Compound & Symmetry & Method & Remark & Result \\
\hline
rhombohedral Ti$_{8}$C$_{4}$ON$_{3}$ & R$\bar{3}$m, No. 166 & ML-HSE06 & - & predicted energy band gap 0.00 eV \\
triclinic Ra$_{4}$Sr$_{2}$Co$_{2}$Si$_{3}$Se$_{9}$ & P$\bar{1}$, No. 2 & ML-r²SCAN+rVV10 & - & electron effective mass 6.2 m_0 \\
tetragonal Li$_{4}$Mg$_{2}$GeSe$_{2}$ & I$\bar{4}$m2, No. 119 & ML-r²SCAN & - & electron effective mass 0.35 m_0 \\
amorphous B88La12 oxide & - & ML-r²SCAN & a learned potential made the glass & ε$_{s}$ 6.09 \\